Neural-network predictions (not first-principles results):

| crystal | space group | case | theory | remark | energy of formation of the defect with the Fermi energy at the gap centre, in the growth limit that favours it [eV] |
|---|---|---|---|---|---|
| tetragonal AgSrSeF | No. 129 | arsenic substitutional on fluorine | an ML model of the study of a defect (r²SCAN+rVV10, against HSE06's band edges) | further charges may be stable | 3.86 |